R-3c Al2O3(0001) on Fd-3m Si(100), fit 3 | ML-r²SCAN+rVV10 with HSE06 band edges | valence-band edge of Al₂O₃ above that of Si: -4.1 eV
P-3m1 SnS2(0001) on I-42d CuInTe2(110), fit 2 | ML-r²SCAN+rVV10 with HSE06 band edges | valence-band edge of SnS₂ above that of CuInTe₂: -2.0 eV
CaSe(100) (Fm-3m) with a CaO(100) (Fm-3m) overlayer, fit 2 | ML-r²SCAN+rVV10 with HSE06 band edges | valence-band edge of CaO above that of CaSe: -1.1 eV
BAs(111)B (F-43m) with a HfS₂(0001) (P-3m1) overlayer | ML-r²SCAN+rVV10 with HSE06 band edges | valence-band edge of HfS₂ above that of BAs: -1.2 eV
F-43m SiGe(110) on Fd-3m C(110) | ML-r²SCAN+rVV10 with HSE06 band edges | valence-band edge of SiGe above that of C: 0.7 eV
Bi₂MoO₆(120) (Pca2₁) with a ZrO₂(110) (Fm-3m) overlayer | ML-r²SCAN+rVV10 with HSE06 band edges | valence-band edge of ZrO₂ above that of Bi₂MoO₆: -0.2 eV
RbCaF₃(100) (Pm-3m) with a Hf₂N₂S(01-11) (P-3m1) overlayer | ML-r²SCAN+rVV10 with HSE06 band edges | valence-band edge of Hf₂N₂S above that of RbCaF₃: 5.4 eV
Fd-3m Ca2Ta2O7(110) on Fm-3m SrO(100) | ML-r²SCAN+rVV10 with HSE06 band edges | valence-band edge of Ca₂Ta₂O₇ above that of SrO: 0.3 eV